barium selenide (100) [Fm-3m] deposited on sodium sulfide (111) [Fm-3m] by ML-r2SCAN+rVV10 with HSE06 band edges → valence offset (film less substrate) 0.52 eV
barium zirconate (110) [Pm-3m] deposited on calcium dialuminate (110) [C2/c] by ML-r2SCAN+rVV10 with HSE06 band edges → valence offset (film less substrate) 0.46 eV
Pnnm FeP2(010) on Pa-3 PtP2(110), fit 4 by ML-r2SCAN+rVV10 with HSE06 band edges → valence offset (film less substrate) -0.54 eV
silicon (111) [Fd-3m] deposited on bismuth vanadate (010) [C2/c] by ML-r2SCAN+rVV10 with HSE06 band edges → valence offset (film less substrate) 2.23 eV
I-4 ZnGa2Te4(001) on P63/m LaBr3(10-10) by ML-r2SCAN+rVV10 with HSE06 band edges → valence offset (film less substrate) 2.57 eV
potassium tantalate (110) [Pm-3m] deposited on thallium chloride (110) [Pm-3m] by ML-r2SCAN+rVV10 with HSE06 band edges → valence offset (film less substrate) -1.12 eV
I41/a CaWO4(001) on F-43m AlAs(110) by ML-r2SCAN+rVV10 with HSE06 band edges → valence offset (film less substrate) -3.93 eV
Ba4Sb2O (101) [I4/mmm] deposited on zinc diselenide (110) [Pa-3], lattice match 2 by ML-r2SCAN+rVV10 with HSE06 band edges → valence offset (film less substrate) 0.77 eV
lanthanum lutetium oxide (001) [Pnma] deposited on yttrium scandate (001) [Pnma], lattice match 2 by ML-r2SCAN+rVV10 with HSE06 band edges → valence offset (film less substrate) 0.02 eV
magnesium telluride (10-10) [P6_3mc] deposited on copper indium sulfide (110) [I-42d] by ML-r2SCAN+rVV10 with HSE06 band edges → valence offset (film less substrate) -0.28 eV
molybdenum trioxide (100) [Pnma] deposited on barium stannate (110) [Pm-3m] by ML-r2SCAN+rVV10 with HSE06 band edges → valence offset (film less substrate) -1.57 eV
zirconia (001) [P4_2/nmc] deposited on ScAl3N4 (010) [Cm] [wurtzite (11-20)] by ML-r2SCAN+rVV10 with HSE06 band edges → valence offset (film less substrate) -1.46 eV
calcium titanate (001) [Pnma] deposited on strontium sulfide (100) [Fm-3m] by ML-r2SCAN+rVV10 with HSE06 band edges → valence offset (film less substrate) -1.78 eV
red lead (100) [Pbam] deposited on RbDyO2 (0001) [R-3m] by ML-r2SCAN+rVV10 with HSE06 band edges (remark: 4f levels left out) → valence offset (film less substrate) -0.93 eV
I-42d CuAlSe2(110) on P63/m LaBr3(11-20) by ML-r2SCAN+rVV10 with HSE06 band edges → valence offset (film less substrate) 2.14 eV
tellurium (10-10) [P3_121] deposited on hafnium disulfide (0001) [P-3m1] by ML-r2SCAN+rVV10 with HSE06 band edges → valence offset (film less substrate) 1.71 eV
Fm-3m BaTe(100) on R-3m KHoS2(10-14) by ML-r2SCAN+rVV10 with HSE06 band edges (remark: 4f levels left out) → valence offset (film less substrate) 0.94 eV
barium zirconate (100) [Pm-3m] deposited on MgSe2 (100) [Pa-3] by ML-r2SCAN+rVV10 with HSE06 band edges → valence offset (film less substrate) -1.50 eV
copper aluminum oxide (01-12) [R-3m] deposited on indium phosphide (100) [F-43m] by ML-r2SCAN+rVV10 with HSE06 band edges → valence offset (film less substrate) -1.03 eV
zinc selenide (110) [F-43m] deposited on cobalt chromite (100) [Fd-3m] by ML-r2SCAN+rVV10 with HSE06 band edges → valence offset (film less substrate) 0.83 eV
lanthanum copper oxyselenide (102) [P4/nmm] deposited on Sm2O2Te (103) [I4/mmm] by ML-r2SCAN+rVV10 with HSE06 band edges (remark: 4f levels left out) → valence offset (film less substrate) 0.00 eV
yttrium platinum antimonide (110) [F-43m] deposited on tungsten trioxide (001) [P4/nmm] by ML-r2SCAN+rVV10 with HSE06 band edges → valence offset (film less substrate) 2.53 eV
aluminum phosphide (111)A [F-43m] deposited on barium zincate (10-10) [P3_121] by ML-r2SCAN+rVV10 with HSE06 band edges → valence offset (film less substrate) 1.67 eV
cadmium chloride (0001) [R-3m] deposited on BaMg2Sb2 (0001) [P-3m1] by ML-r2SCAN+rVV10 with HSE06 band edges → valence offset (film less substrate) -4.70 eV